Properties predicted by machine learning for materials that may not exist:

With ML-r2SCAN+rVV10, we obtain for a-Al₂O₃-Y₂O₃-Ta₂O₅ (29 mol% Y₂O₃ and 16 mol% Ta₂O₅, balance Al₂O₃) (remark: a learned potential made the glass) a density ρ of 4.9 g/cc. Calculations on the ZrNi₂Ga/ZnSe(001) interface with ML-r2SCAN with HSE06 band edges (remark: this method failed a lab check) yield a Schottky barrier height for electrons of 0.9 eV. With ML-r²SCAN, we obtain for Tl₂Ti₂O₇ (#19) a shear modulus of 54 GPa. Calculations on the rhombohedral RbIO₃(11-20)/cubic BaS(100) interface with ML-r2SCAN+rVV10 with HSE06 band edges yield a ΔEv (RbIO₃ relative to BaS) of -1.6 eV. Calculations on K₃Sr₂Si₃AgSnAs₈ (#15) (temperature: 300) with ML-r²SCAN yield a mean κ_lat at 300 K with no phonon–isotope scattering (r2SCAN phonon BTE) of 0.6 W/mK. With ML-r²SCAN, we obtain for the Ti₅Si₃/GaN(0001) interface an interfacial energy of 0.4 J/m2. With ML-r²SCAN, we obtain for Cr in the Pd matrix (T = 600 K) a grain boundary segregation free energy of -0.1 eV. With ML-r²SCAN, we obtain for Ti₄₀Ta₃₁Si₂₉ metallic glass (remark: a learned potential made the glass) a density ρ of 8.5 g/cc.